Estimated by a model fitted to DFT

crystal	method	work of separation [J/m²]
I4/mmm Pt2Si(100) deposited on Pm-3m YZn(110)	ML-r²SCAN+rVV10	3.32